| Compound | Space group | Case | Theory | Remark | Result |
|---|---|---|---|---|---|
| Zr₂SnO₆ | C2/c, no. 15 | - | ML-r2SCAN meta-GGA | - | formation energy -3.06 eV/atom |
| amorphous Hf₀.₈₅Sr₀.₀₉Al₀.₀₆O₁.₈₈ | - | - | ML-r²SCAN with HSE06's shift | a learned potential made the glass; this method failed a lab check | predicted Tauc gap 5.54 eV |
| Cu₃Sc₄Te₈(01-15) slab | R-3m, no. 166 | - | ML-r²SCAN+rVV10 | - | surface energy 0.53 J/m2 |
| NiBi₂S₄O₁₆ | C2/c, no. 15 | - | ML-r²SCAN+U and HSE06 | - | static dielectric constant 14.4 |
| Tm₂V₃Ge₄ | P6₃/mmc, no. 194 | - | ML-r2SCAN meta-GGA | - | mean linear thermal expansion at 300 K 10.1 ppm/K |
| fcc Co(111) contact to V₂Se₉(110) | - | - | ML-r²SCAN+rVV10 with HSE06 band edges | this method failed a lab check | electron barrier 0.83 eV |
| HfZr7Fe8BiSb7 | P-42m | - | ML-r2SCAN meta-GGA | - | predicted band gap 0.06 eV |
| Y₃Ge₄(001)/Mg₃P₂O₈(011) | - | - | ML-r²SCAN+rVV10 | this method failed a lab check | work of separation 0.78 J/m² |
| LuTa₃O₉ | P2₁/m, no. 11 | C in an interstitial position (Cᵢ) | an ML model of the study of a defect (r²SCAN, against HSE06's band edges) | further charges may be stable | defect's formation energy in mid-gap, under the growth that favours it 0.72 eV |
| amorphous Si₀.₀₈As₀.₅₆S₀.₃₆ | - | - | an ML model of a learned potential | - | density 3.31 g/cm³ |
| amorphous Ta₀.₆Ti₀.₁₆Ge₀.₁₄Al₀.₁O₂.₂₅ | - | - | ML-r²SCAN with HSE06's shift | a learned potential made the glass; this method failed a lab check | predicted Tauc gap 4.51 eV |
| BaSr2CaFe2 | P3m1 | - | ML-r2SCAN meta-GGA | - | plasma frequency 1.65 eV |
| Ca2ScSi5P2Ru8 | C2/m | (100) surface | ML-r2SCAN meta-GGA | - | surface energy 1.62 J/m2 |
| Ta3AuC2 | P63/mmc | (11-21) surface | ML-r2SCAN meta-GGA | - | surface energy 2.25 J/m2 |
| Cu(001)/ScPO₄(100) interface | - | - | ML-r²SCAN+rVV10 with HSE06 band edges | - | electron barrier 1.96 eV |
| amorphous Ge₀.₁₉Sb₀.₀₈Te₀.₂₅Se₀.₄₈ | - | - | ML-r²SCAN+D3 | a learned potential made the glass | formation energy -0.09 eV/atom |
| Pd | Fm-3m | dilute Mo solute | ML-r2SCAN meta-GGA | - | heat of solution from its element -0.71 eV |
| largely disordered HfNi on HfO₂, with 2 interfacial O atoms per nm² | - | - | ML-r2SCAN meta-GGA | a learned potential made the glass | unrelaxed work of separation 4.21 J/m² |
| La₂ScBe₂Ge₆ | Pm-3m, no. 221 | - | ML-r2SCAN meta-GGA | - | phonon-limited resistivity at 300 K 32.8 μΩ cm |
| amorphous Ge40P18Se42 | - | - | ML-r²SCAN+rVV10 | a learned potential made the glass | density 4.38 g/cm³ |
| amorphous Ge₀.₄₄Te₀.₃₉Se₀.₁₇ | - | - | ML-r²SCAN with HSE06's shift | a learned potential made the glass; this method failed a lab check | predicted Tauc gap 0.50 eV |
| ScTaO₄(110)/RbSmSe₂(10-14) | - | - | ML-r²SCAN+rVV10 | this method failed a lab check | work of separation 0.71 J/m² |
| K₂MgSnTe₄(100) slab | I-4, no. 82 | - | ML-r2SCAN meta-GGA | - | ionization energy 5.63 eV |
| LiYFeSi | F-43m, no. 216 | - | ML-r2SCAN meta-GGA | - | formation energy -0.19 eV/atom |
| Cu3SbTe4 | P-43m | - | ML-r2SCAN meta-GGA | - | plasma frequency 2.75 eV |
| Li₂S(110) covered by SrS(100) | - | - | ML-r²SCAN+rVV10 with HSE06 band edges | - | valence offset (film less substrate) 0.13 eV |
| Ac₃BeO₂(011) slab | Immm, no. 71 | - | ML-r2SCAN meta-GGA | - | work function 2.47 eV |
| CaAlTiN3 | P21 | (001) surface | ML-r2SCAN meta-GGA | - | ionization energy 4.38 eV |
| Sr6ScGa(BO3)6 | R-3 | - | ML-r²SCAN0 | without LO-TO splitting | highest zone-center phonon frequency 1382 cm-1 |
| La₂O₂S(0001)/CaF₂(110), coincidence cell 2 | - | - | ML-r²SCAN+rVV10 | this method failed a lab check | work of separation 0.92 J/m² |
| Sc5Sn2AsSe18 | I4/m | - | ML-r2SCAN meta-GGA | - | shear modulus 20.6 GPa |
| Ba₂ThS₄ | Pbam, no. 55 | - | ML-r²SCAN+rVV10 | - | shear modulus 24.1 GPa |